Estimates, from a fitted model

Importantly, the ML-estimated Debye temperature of SrCeSi is 257 K.